Machine-learning estimates for real and hypothetical materials (not first-principles results)

When aluminum substituting for silicon in Sr2MgSi2O7 in P-421m is calculated with ML-r2SCAN with HSE06 band edges (remark: further charges may be stable), the acceptor ionization energy (0/1-) is 1.82 eV.
When a fluorine vacancy in BaGeF4 in Pcca is calculated with ML-r2SCAN+rVV10 with HSE06 band edges (remark: further charges may be stable), the acceptor ionization energy (0/1-) is 4.45 eV.